At the ML-DFT-r2SCAN level, amorphous germanium-tellurium-selenium (3 at.% Ge, 22 at.% Te and 75 at.% Se) (remark: a learned potential made the glass) shows an ε(0) of 14.4.
According to ML-DFT-r2SCAN, amorphous Zr29Te64Se7 (remark: a learned potential made the glass) has an ε(0) of 22.9.
According to ML-DFT-r2SCAN, amorphous Si84Ni16 oxide (remark: a learned potential made the glass) has an ε(0) of 4.30.
At the ML-DFT-r2SCAN level, amorphous La55Si22Ba16Cu7 oxide (remark: a learned potential made the glass) shows an ε(0) of 18.7.
At the ML-DFT-r2SCAN level, amorphous La32.5Lu9.2O50.2N8.2 (remark: a learned potential made the glass) shows an ε(0) of 24.6.
At the ML-DFT-r2SCAN level, amorphous Nb-Ti-Te-Si-O (cation ratio Nb:Ti:Te:Si = 45:32:17:6) (remark: a learned potential made the glass) shows an ε(0) of 23.4.
According to ML-DFT-r2SCAN, amorphous Zr-Ge-Nb-Si-O (cation ratio Zr:Ge:Nb:Si = 39:30:18:13) (remark: a learned potential made the glass) has an ε(0) of 13.4.
According to ML-DFT-r2SCAN, amorphous Al/Zn-doped SiO2 (9 cation % Al and 5 cation % Zn) (remark: a learned potential made the glass) has an ε(0) of 4.21.
At the ML-DFT-r2SCAN level, amorphous Lu74Ca26 oxynitride with 33% N (remark: a learned potential made the glass) shows an ε(0) of 16.7.
According to ML-DFT-r2SCAN, amorphous arsenic-selenium-sulfur (31 at.% As, 63 at.% Se and 6 at.% S) (remark: a learned potential made the glass) has an ε(0) of 10.3.
According to ML-DFT-r2SCAN, amorphous Si-La-Ti-O (cation ratio Si:La:Ti = 64:22:14) (remark: a learned potential made the glass) has an ε(0) of 9.4.
At the ML-DFT-r2SCAN level, amorphous Al-Ba-O (cation ratio Al:Ba = 52:48) (remark: a learned potential made the glass) shows an ε(0) of 12.2.